Estimates, from a fitted model

For each compound: ML-estimated static dielectric constant; ML-estimated thermal conductivity [W/(m K)]; ML-estimated Debye temperature [kelvins]
strontium cerium tin oxide (Sr$_9$Ce$_2$Sn$_{12}$O$_{36}$) is 17.4 2.76 502
Ba$_{0.03}$Mg$_{0.97}$CO$_3$ is 6.9 5.7 662
EuLa$_2$IO$_4$ is 16.7 2.85 261
lanthanum zinc oxide (La$_2$ZnO$_4$) is 26.4 2.71 381
TiGeO$_4$ is 33.3 4.97 675
CaW0.8Mo0.2O4 is 10.9 2.97 346
RbCu2Bi3O7 is 19.3 1.70 233
monoclinic HIn(SiO$_3$)$_2$ (C2/c, no. 15) is 6.8 5.1 519
AgGdO8STe (I41/a) is 10.3 1.71 312
beryllium aluminum sulfide (BeAl$_2$S$_4$) is 10.5 5.1 531
Ba$_3$P$_2$CuO$_9$ is 9.5 2.41 337
orthorhombic gadolinium neodymium oxide (GdNdO$_3$) (Pnma, no. 62) is 25.3 2.09 397
BaTa$_2$H$_2$O$_9$ is 28.5 1.52 322
cubic samarium cobalt sulfide (Sm$_{1.98}$Co$_{0.02}$S$_3$) (Ia$\bar{3}$, no. 206) is 17.8 1.73 283
Y$_3$SbO$_3$ is 21.1 2.25 346
thulium(III) bromide is 6.6 1.31 139
ordered Ca$_{0.75}$Ba$_{0.25}$O is 17.1 4.42 482
calcium titanium lead oxide (CaTi$_2$PbO$_6$) is 406 2.33 430
CaCo0.92Ga0.0096Al0.1504Si1.92O6 is 8.4 3.92 610
CaSiRuO5 is 16.3 4.69 518
LaSIrSe2 is 18.3 2.19 233
lithium nickel fluoride (Li$_4$Ni$_3$F$_{10}$) is 6.4 4.06 523
yttrium magnesium gallium oxide (YMgGaO$_4$) is 11.0 7.9 573
HoFe0.8Cr0.2O3 is 24.0 3.39 472